Machine-learning estimates, not calculations

Pm$\bar{3}$m SrMnO$_{3}$ (110)/F$\bar{4}$3m GaP (110) stack / ML-predicted r2SCAN+rVV10 / work of separation (WoS): 1.33 J m-2